Estimates, from a fitted model

For each compound: ML-estimated Young's modulus [gigapascals]; ML-estimated Debye temperature [K]
Zr₀.₉₅Ti₀.₀₅Ni₅: 230, 414
NbC₀.₈₃₆N₀.₀₄₄: 420, 665
H₂N₄HgC₄: 9, 132
Li₂Na₂B₁₀S₁₇: 35, 306
Tb3Mn2B6: 270, 535
ErGaAu: 140, 255
Hf0.4W0.6Al2 (P6/mmm): 220, 405
Ti6ZnSiC4: 310, 715
Nb₂B₃N₂: 470, 724
Cd₂.₉₉Y₀.₀₁P₂: 62, 222
Ba₀.₄₂Ni₄Sb₆.₆₃Sn₅.₃₇ (Im3̄, No. 204): 120, 271
GdSn₁.₃₇Ge₀.₆₃: 90, 231
Yb₀.₆₆₇Eu₀.₂₆₆₈Er₀.₄₀₀₂Lu₀.₆₆₇Si₂O₇: 180, 464
Y₃SbO₇: 220, 534
Al₁.₃Pt₂.₇: 210, 288
VGa0.0528B0.8272: 450, 873